Sc₅AsSe₄ (space group I4/m, #87) by ML-HSE06 hybrid DFT → predicted bandgap energy 0.00 eV
ZnYFrTe₃ (space group Cmcm, #63) by ML-HSE06 hybrid DFT → predicted bandgap energy 2.10 eV
Ni₅Zr₃ (space group Cmcm, #63) by ML-HSE06 hybrid DFT → predicted bandgap energy 0.00 eV
Pd₃AgTe₈ (space group C2/m, #12) by ML-HSE06 hybrid DFT → predicted bandgap energy 0.00 eV
HfSe2I2 (space group C2/m) by ML-HSE06 hybrid DFT → predicted bandgap energy 1.92 eV
Pb₆SiO₈ (space group F4̄3m, #216) by ML-HSE06 hybrid DFT → predicted bandgap energy 3.08 eV
Y2Pt3GeIn4 (space group P-4m2) by ML-HSE06 hybrid DFT → predicted bandgap energy 0.00 eV
Tl₄UPoO₈ (space group P2₁, #4) by ML-HSE06 hybrid DFT → predicted bandgap energy 2.43 eV